Machine-learning estimates, not calculations

compound & functional & remark & work of separation [J/m²] \\
\hline
Hf(10-11) [P6_3/mmc] deposited on SnSe(010) [Cmcm] & ML-predicted r2SCAN+rVV10 & this method failed a lab check: work of separation & 2.71 \\
TbZn(110) [Pm-3m] deposited on Ag3PO4(110) [P-43n] & ML-predicted r2SCAN+rVV10 & this method failed a lab check: work of separation & 3.11 \\
TaC(100) [Fm-3m] deposited on K2PdCl4(001) [P4/mmm] & ML-predicted r2SCAN+rVV10 & this method failed a lab check: work of separation & 0.3 \\
Pnma Ir2Si(010) on Pnma YScO3(100) & ML-predicted r2SCAN+rVV10 & this method failed a lab check: work of separation & 1.84 \\
LaPb3(100) [Pm-3m] deposited on W5Si3(100) [I4/mcm] & ML-predicted r2SCAN+rVV10 & - & 2.13 \\
Al(110) [Fm-3m] deposited on ScNi2(110) [Fd-3m] & ML-predicted r2SCAN+rVV10 & - & 4.35 \\
LaZn5(0001) [P6/mmm] deposited on ErMg(110) [Pm-3m] & ML-predicted r2SCAN+rVV10 & - & 2.68 \\
P63mc CdBr2(0001) [4H polytype] on Fm-3m Rb2PbCl6(111) & ML-predicted r2SCAN+rVV10 & - & 0.2 \\
Gd2BiO2(103) [I4/mmm] deposited on GaSb(110) [F-43m] & ML-predicted r2SCAN+rVV10 & this method failed a lab check: work of separation & 0.79 \\
Cmcm Nb2B3(010) on I41/a BaAu2O4(100) & ML-predicted r2SCAN+rVV10 & this method failed a lab check: work of separation & 4.74 \\
VB2(10-12) [P6/mmm] deposited on TaIr3(100) [Pm-3m] & ML-predicted r2SCAN+rVV10 & - & 5.25 \\
SrNbO3(100) [Pnma] deposited on SiS2(010) [Ibam] & ML-predicted r2SCAN+rVV10 & this method failed a lab check: work of separation & 0.89 \\
Fm-3m CoSi2(110) on R-3m NaTmS2(0001) & ML-predicted r2SCAN+rVV10 & this method failed a lab check: work of separation & 0.4 \\
Pm-3m ScRh3(100) on Fm-3m HgPo(100) & ML-predicted r2SCAN+rVV10 & - & 2.91 \\
Pt3Si(10-1) [C2/m] deposited on Zr3Si(110) [P4_2/n] & ML-predicted r2SCAN+rVV10 & - & 5.09 \\
Fm-3m Ac(111) on Fm-3m LiF(100) & ML-predicted r2SCAN+rVV10 & this method failed a lab check: work of separation & 0.34 \\